Surrogate-model predictions

Compound  Functional  Remark  Work of separation [J/m²]
cadmium fluoride (110) on lead telluride (110)  ML-r²SCAN+rVV10  -  0.74
Fm-3m HoS(100) on P6/mmm CoSn(0001)  ML-r²SCAN+rVV10  -  2
sodium(100) on calcium bromide (100)  ML-r²SCAN+rVV10  this method failed a lab check: work of separation  0.19
Sr3Ti2O7(001) on potassium hydride (100)  ML-r²SCAN+rVV10  -  0.87
calcium hydride (001) on cubic copper(I) iodide (100)  ML-r²SCAN+rVV10  -  0.87
titanium monosilicide (110) on strontium oxide (100)  ML-r²SCAN+rVV10  this method failed a lab check: work of separation  1.08
gallium fluoride (10-14) on SiGe(110)  ML-r²SCAN+rVV10  -  1.33
P-3m1 Ag2F(10-10) on Fm-3m Au(111)  ML-r²SCAN+rVV10  -  1.43
titanium disilicide (001) (Cmcm) on lead sulfide (110)  ML-r²SCAN+rVV10  this method failed a lab check: work of separation  0.93
Fd-3m ScNi2(110) on Pm-3m SrTl(100)  ML-r²SCAN+rVV10  -  2.59
yttrium(0001)/WSi-terminated W5Si3-structured pentatungsten trisilicide (110) interface  ML-r²SCAN+rVV10  this method has passed no lab check, and failed one on pairs that react  3.56
Ni3Ge(110) on tungsten diselenide (0001)  ML-r²SCAN+rVV10  this method failed a lab check: work of separation  1.43
Nb2AlC(0001) on SrGa2Te4(010)  ML-r²SCAN+rVV10  this method failed a lab check: work of separation  1.46
P21/m HfS3(001) on R3m RbIO3(11-20)  ML-r²SCAN+rVV10  -  0.27
Fm-3m Co(111) on R-3m RbLaO2(10-14)  ML-r²SCAN+rVV10  this method failed a lab check: work of separation  0.79
PdHg(110) on KInTe2(211)  ML-r²SCAN+rVV10  this method failed a lab check: work of separation  0.76
titanium(0001)/rutile-structured magnesium fluoride (101) interface  ML-r²SCAN+rVV10  this method failed a lab check: a work of adhesion's change between two substrates  1.16
SrPd5(10-10) on LaNi2(111)  ML-r²SCAN+rVV10  -  4.01
rhombohedral molybdenum disulfide (0001) on SrAs(10-10)  ML-r²SCAN+rVV10  -  0.68
gadolinium tantalate (001) on tantalum(V) nitride (110)  ML-r²SCAN+rVV10  -  1.52
Fm-3m TiN(100) on Immm RbO(001)  ML-r²SCAN+rVV10  this method failed a lab check: work of separation  0.29
magnesium tungstate (110) on CaMgC2O6(10-14)  ML-r²SCAN+rVV10  -  1.16
aluminum diboride (0001) on sodium oxide (111)  ML-r²SCAN+rVV10  this method failed a lab check: work of separation  0.59
Im-3m V(100) on Cmcm LaRh(010)  ML-r²SCAN+rVV10  -  2.47